Values estimated by a neural network for real and hypothetical materials

monoclinic Ca2Ni5B4 (space group C2/m) by ML-DFT-r2SCAN => bulk modulus 140 GPa
CoNiSi (space group Cmcm) by ML-DFT-r2SCAN => bulk modulus 219 GPa
orthorhombic LiLaFe7Ge8 (space group Pmmm) by ML-DFT-r2SCAN => bulk modulus 103 GPa
monoclinic LiZr2TiF11 (space group C2/m) by ML-r2SCAN+U => bulk modulus 68 GPa
ZrTi3Si2O12 (space group P-4) by ML-DFT-r2SCAN => bulk modulus 191 GPa
MnPd6Cu5 (space group Cmmm) by ML-DFT-r2SCAN => bulk modulus 168 GPa
rhombohedral BaZn(CO3)2 (space group R-3) by ML-r2SCAN+rVV10 => bulk modulus 86 GPa
hexagonal YNi2Ga3 (space group P6/mmm) by ML-DFT-r2SCAN => bulk modulus 127 GPa